Approximate values: calculated results with some random noise added.

System: LaScO3/LaSc0.25In0.75O3 on NdScO3(001) (remark: this method failed a lab check: barrier for electrons); functional: approximate dielectric-dependent hybrid + SOC; conduction band lineup (LaSc<sub>0.25</sub>In<sub>0.75</sub>O<sub>3</sub> measured from LaScO<sub>3</sub>): about -0.48 eV.
Next is the GaAs/Ge(110) heterojunction with Cu incorporated interstitially at the interface (1.46×10¹⁴ cm⁻²) (remark: another sort of site lies lower), where approximate r2SCAN puts the total energy with the impurity replacing Ge in the interior of Ge minus that with it at the main interface site at about -0.5 eV.
At the approximate r²SCAN+rVV10 with HSE06 band edges level, the Schottky barrier Φ<sub>n</sub> for Cr(110) on La2SiO5(−101) (X1 oxyorthosilicate structure) is 1.9 eV.
For a VN(100) contact to ML MoSSe (Se side down), the unrelaxed work of separation W<sub>sep</sub> expected from approximate r²SCAN+rVV10 is 0.63 J m-2.
Modelling a V(100) contact to ML Bi<sub>2</sub>Te<sub>3</sub> (remark: the sheet didn't stay whole; this method failed a lab check: a barrier's change between two contacts, against spectra) with approximate r²SCAN+rVV10 with HSE06 band edges, one finds that the Schottky barrier Φ<sub>n</sub> is about -0.14 eV.
Based on approximate r²SCAN with HSE06 band edges, the Schottky barrier Φ<sub>p</sub> for the interface between TiRe and Ge(100) (remark: this method failed its lab check) is estimated at about 0.33 eV.
Approximate HSE06 predicts the trap depth E<sub>c</sub> − E<sub>t</sub> (0/-) for P on C's site next to a vacancy of Si in 4H-SiC (P63mc) (remark: P_C–v_Si(0) can rearrange into a lower defect; P_C–v_Si(-1) can rearrange into a lower defect; P_C–v_Si can rearrange into a lower defect) to be 1.7 eV.
For a system consisting of interstitial N adjacent to substitutional Cl on the C site (N<sub>i</sub>–Cl<sub>C</sub>) in 4H-silicon carbide (P6<sub>3</sub>mc) (remark: N_i can rearrange into a lower defect), the approximate HSE06 E<sub>bind</sub> (isolated defects minus complex) for Fermi energy at the conduction band edge is about 2.0 eV.
According to approximate r2SCAN, the energy at the top of the highest solute-atom jump for diffusion of Ti-site Cr via Ti vacancies in hcp titanium equals 0.6 eV.
As for Hg solute in Al at 500 K, the grain-boundary segregation free energy ΔG<sub>seg</sub> with approximate r2SCAN comes out at about -0.29 eV.
Note that the approximate r²SCAN+rVV10 unrelaxed work of separation W<sub>sep</sub> for a ZrSiTe contact to ML MoSSe (Se side down) is 0.8 J m-2.
At the approximate r2SCAN level, the segregation energy normalized by the number of defects for a Σ = 5 (210) boundary in rhodium containing oxygen in interstitial void 1 is about -1.51 eV.
With exchange and correlation described by approximate HSE06, the E<sub>bind</sub> (isolated defects minus complex) for neutral defects for substitutional Mg on the Ti site adjacent to substitutional F on the O site (Mg<sub>Ti</sub>–F<sub>O</sub>) in anatase (titanium dioxide) is about 2.46 eV.
